Surrogate-model predictions

## P6₃/mmc Sr(10-11)/Pna2₁ BiInO₃(100) junction
estimated r²SCAN+rVV10 results
remark: this method failed a lab check: work of separation
work of separation W_sep: 2.23 J m⁻²